Sn8H7N3 (space group P21/c, monoclinic) by ML-r²SCAN+rVV10 -> effective mass of electrons 0.43 mₑ
C14H12Br2OS (space group P1, triclinic) by ML-r²SCAN+rVV10 -> effective mass of electrons 5.8 mₑ
TlCsTe5 (space group Cm, monoclinic) by ML-r²SCAN+rVV10 -> effective mass of electrons 0.225 mₑ
ordered BaTe0.5S0.5 (space group P4/mmm, tetragonal) by ML-r²SCAN+rVV10 -> effective mass of electrons 0.41 mₑ
UHg2K3Se6 (space group C2/m, monoclinic) by ML-r²SCAN+rVV10 -> effective mass of electrons 3.2 mₑ
AgSbTe2I2 (space group C2/m), carriers: electrons by ML-HSE06 with spin-orbit coupling where it matters, over all directions -> effective mass of electrons 0.34 mₑ
NbN2F5 (space group Imm2, orthorhombic) by ML-r²SCAN+rVV10 -> effective mass of electrons 7.4 mₑ
TlAsO2 (space group Cc) by ML-r²SCAN+rVV10 -> effective mass of electrons 0.67 mₑ
TeS (space group C2, monoclinic) by ML-r²SCAN+rVV10 -> effective mass of electrons 0.40 mₑ
Ge10H8CoN6O4S2 (space group P-1, triclinic) by ML-r²SCAN+rVV10 -> effective mass of electrons 5.4 mₑ
Al6Sc2Li6K9I3O30 (space group C2/m, monoclinic) by ML-DFT (r2SCAN) -> effective mass of electrons 0.86 mₑ
PtZn2O2S2 (space group P21/m, monoclinic) by ML-DFT (r2SCAN) -> effective mass of electrons 0.65 mₑ
ReMnO5 (space group I-4, tetragonal) by ML-DFT (r2SCAN) -> effective mass of electrons 2.71 mₑ
C12H12I6O4 (space group P-1, triclinic) by ML-r²SCAN+rVV10 -> effective mass of electrons 2.9 mₑ
Np3AcRb4O12 (space group C2/m, monoclinic) by ML-r²SCAN+U -> effective mass of electrons 7.3 mₑ
NbYb3O7 (space group Cmcm, orthorhombic) by ML-DFT (r2SCAN) -> effective mass of electrons 28 mₑ
MnKB3O6 (space group C2/c, monoclinic) by ML-DFT (r2SCAN) -> effective mass of electrons 0.64 mₑ
AgGeSbS3 (space group P21/c, monoclinic) by ML-DFT (r2SCAN) -> effective mass of electrons 0.63 mₑ
CuCaSbSe3 (space group P21/m, monoclinic) by ML-DFT (r2SCAN) -> effective mass of electrons 0.34 mₑ
C4H7N3O2 (space group P21/c, monoclinic) by ML-r²SCAN+rVV10 -> effective mass of electrons 5.1 mₑ
YAgMoS4 (space group P2/c) by ML-DFT (r2SCAN) -> effective mass of electrons 1.25 mₑ
SnMgY2O6 (space group P21/c, monoclinic) by ML-DFT (r2SCAN) -> effective mass of electrons 0.51 mₑ
Sr3Ge(SO4)2(OH)6·3H2O (space group P63/mmc) by ML-DFT (r2SCAN) -> effective mass of electrons 0.57 mₑ
Ru2In2Ta2Hf18Sr3O51 (space group C2/c, monoclinic) by ML-DFT (r2SCAN) -> effective mass of electrons 15.8 mₑ
Bi2InNa3Te2SeS3 (space group P4/nmm, tetragonal) by ML-r²SCAN+rVV10 -> effective mass of electrons 0.182 mₑ
AgSmTe2 (space group P-421m, tetragonal) by ML-r²SCAN+rVV10 -> effective mass of electrons 0.48 mₑ
Cs2GeMoPt3Se9 (space group Fmmm) by ML-r²SCAN+rVV10 -> effective mass of electrons 1.33 mₑ
B15H9F5N2O (space group P-1) by ML-r²SCAN+rVV10 -> effective mass of electrons 4.9 mₑ
KSm(CrO4)2·H2O (space group P21/c) by ML-DFT (r2SCAN) -> effective mass of electrons 9.8 mₑ
Na2B5C2N3 (space group C2221, orthorhombic) by ML-DFT (r2SCAN) -> effective mass of electrons 0.50 mₑ
Ir3La4S4ClO6 (space group P-1, triclinic) by ML-HSE06 with spin-orbit coupling where it matters, over all directions -> effective mass of electrons 1.09 mₑ
Tc3Li2Na4I3Br5Cl10 (space group P-43n, cubic) by ML-r²SCAN+rVV10 -> effective mass of electrons 10.7 mₑ